compound	symmetry	functional	result
orthorhombic Mg₆Zr₂V₃Ni₄₅Sn₄	No. 25	ML-r2SCAN meta-GGA	unscreened plasma energy of free electrons 2.19 eV
tetragonal Ba₂FeSi₂O₇	No. 113	ML-r2SCAN+U and HSE06	largest longitudinal e 0.06 C/m²
tetragonal MgIr₅In₄	No. 123	ML-r2SCAN meta-GGA	permittivity at 633 nm (ε2) 16.2
rhombohedral TlIrBr₆	No. 166	ML-r2SCAN+SOC	r2SCAN gap with the coupling 0.56 eV